Formula; Space group; Case; Method; Remark; Result
Fe2SnTa2O6; C2/m; -; ML-HSE06; -; energy of formation -1.97 eV per atom
BaPtBi intermetallic; C2/m; (010) slab; ML-r²SCAN+rVV10; -; work function 3.28 eV
Sr₃SeS₂; Cmcm; carriers: holes; ML-HSE06 with spin-orbit coupling where it matters, averaged at 300 K, over all directions; -; mean hole mass in HSE06 0.86 mₑ
amorphous Al78N22 oxynitride with 43% N; -; -; ML-r²SCAN+rVV10; a learned potential made the glass; Young's modulus 197 GPa